Throughout this document, values are a machine-learned model's estimates of what the named functional would produce, not calculations or measurements. Some random noise has been added.

The ML-r2SCAN value of the interfacial work of separation for Rh(111) on Sr-ended SrHfO3(101) (orthorhombic perovskite structure) with 0.24 ML of F between them (remark: not checked against measurements) is 1.27 J/m².
For the relaxed interfacial work of separation for Cu(111)/NiGe(210) (MnP structure) with C at an areal density of 7.0 nm^-2 between film and substrate (remark: not checked against measurements), the ML-r2SCAN value is about 1.7 J/m².
The ML-r2SCAN+rVV10 number for the work of separation (relaxed separated slabs minus the joined interface, per unit area, with the impurity on its preferred side) of the Cu(001)/ZrO2(-111) (baddeleyite structure) junction incorporating H at 1/3 monolayer coverage (remark: this method failed a lab check: a work of adhesion's change between two substrates) is 0.92 J/m2.
For a system consisting of Ag(001) on B-type pentoxide-type Nb2O5(111) with Ti at an areal density of 4.0 nm^-2 trapped beneath the film (remark: not checked against measurements), the ML-r2SCAN relaxed work of separation is 0.56 J/m².
The relaxed separation work (lower of the values for leaving the impurity on the film or on the substrate) for an interface holding 1.14 ML of C between Pb(111) and B-ended aluminium diboride-type TaB2(0001) (remark: not checked against measurements), according to ML-r2SCAN, is 0.04 J/m².
At the ML-r2SCAN level, the relaxed interfacial work of separation for the Re(0001)/wurtzite-type AlN(11-20) interface after the addition of C at 0.31 monolayer coverage (remark: not checked against measurements) is about 2.0 J/m2.
For reference, the ML-r2SCAN relaxed adhesion energy (work per area to split the interface, minimized over which surface keeps the impurity) for the V(110)/orthorhombic perovskite-type LaInO3(100) boundary decorated with Cl impurities at 9.6e14 cm⁻² (remark: not checked against measurements) is 0.6 J/m2.
Entry for the In(101)/FeB-type HfSi(111) boundary decorated with 2.1e14 Cl atoms per square centimetre (remark: this method has passed no lab check, and failed one on pairs that react): ML-r2SCAN+rVV10 film-substrate work of separation (including relaxation, with the impurity remaining on the surface where it is more stable) = about 1.1 J/m2.
We consider Al(111) deposited over O at an areal density of 10.0 nm^-2 on HfSi2(101) (C49 structure) (remark: this method has passed no lab check, and failed one on pairs that react), for which the ML-r2SCAN+rVV10 relaxed film-substrate work of separation is 0.96 J/m2.
